Estimates from a network trained on simulations for materials that may not exist (not calculations)

Tb7HoZn8 (P-3m1) | ML-DFT-r2SCAN | ε″ (interband, 0.75 eV) 14.2
SrGa3Bi2 (R3m) | ML-DFT-r2SCAN | ε″ (interband, 0.75 eV) 33.7
Cu3Se4 (Fd-3m) | ML-DFT-r2SCAN | ε″ (interband, 0.75 eV) 36.7
Re3Co (Pmmn) | ML-DFT-r2SCAN | ε″ (interband, 0.75 eV) 51
CuCoSe (P21) | ML-r²SCAN+rVV10 | ε″ (interband, 0.75 eV) 21.6
Lu3MoBi2C2 (P3m1) | ML-DFT-r2SCAN | ε″ (interband, 0.75 eV) 34.5
Sr6ZnIn5 (Imma) | ML-DFT-r2SCAN | ε″ (interband, 0.75 eV) 25.3
NiAuRu (C2/m) | ML-DFT-r2SCAN | ε″ (interband, 0.75 eV) 95
FeMn3Al2 (P4/mmm) | ML-DFT-r2SCAN | ε″ (interband, 0.75 eV) 42.6
Ba3ScHf2P6 (C2/m) | ML-DFT-r2SCAN | ε″ (interband, 0.75 eV) 7.1
V11Ni (Immm) | ML-DFT-r2SCAN | ε″ (interband, 0.75 eV) 64
Mn2CoGaN (P-4m2) | ML-DFT-r2SCAN | ε″ (interband, 0.75 eV) 31.5
NiIrInAl (F-43m) | ML-DFT-r2SCAN | ε″ (interband, 0.75 eV) 24.3
SrYRh4Sn2 (P-6m2) | ML-DFT-r2SCAN | ε″ (interband, 0.75 eV) 39.2
Ti3Mn21Au8O8 (P4/mmm) | ML-DFT-r2SCAN | ε″ (interband, 0.75 eV) 30.0
Hf2In21Ga7PAu15 (C2/m) | ML-DFT-r2SCAN | ε″ (interband, 0.75 eV) 84